Estimates, from a fitted model

For each compound: ML-estimated formation enthalpy [eV/atom]; ML-estimated Debye θ [kelvins]
Mo2S5 (molybdenum(V) sulfide) -0.73 293
AlNa2PO5 -2.83 575
Ba5CaO6 -2.92 307
Y6Mo5 0.02 234
LiGaH4 (P21/c) -0.14 300
Bi2ErSb3O6F6 -2.29 252
Cs2Ca2Lu3I15 -1.68 104
CsAgS -0.83 131
SBr4 (sulfur tetrabromide) -0.13 116
Co3Gd -0.20 266
CeGe2O6 -2.52 467
H6Si2O7 -1.87 452
Pd3Ga -0.51 304
SFe2 -0.32 369
Nb5P3 -0.93 444
Sr2Al (R-3m) -0.16 201